crystal, space group, functional, Drude plasma frequency [eV]
CuCo4FeSc4La10, No. 10, ML-DFT (r2SCAN), 1.94
Ba8Au3, R-3, ML-DFT (r2SCAN), 1.44
In2TiRh2, No. 127, ML-DFT (r2SCAN), 2.97
Mg10Al3Cu5Au18, C2/m, ML-DFT (r2SCAN), 6.25